At the ML-DFT-HSE06 level, the point defect V_Be in Be2S2SeZn in Cmc21, orthorhombic (remark: further charges may be stable) shows an E(0/-) - E_VBM of 0.88 eV.

According to ML-r²SCAN+rVV10 with HSE06 band edges, Fm-3m Au(110) on Immm CsS(011), fit 4 (remark: this method failed a lab check) has an electron injection barrier of 1.81 eV.

At the ML model of a learned potential level, amorphous Si80Y15Ti5 oxynitride with 16% N shows a specific mass of 2.84 g/cm3.

According to ML-DFT-r2SCAN, Y2In on ZnO(0001) has an interfacial energy of -6.66 J/m^2.